{"formula": "DyB4C2", "sg": "I4/mmm", "xc": "ML-r²SCAN", "enthalpy of formation [eV per atom]": -0.4}
{"formula": "monoclinic rubidium bismuth tin sulfide RbBiSnS3", "sg": "P21/m, #11", "xc": "ML-r2SCAN+rVV10", "bulk modulus K [GPa]": 28}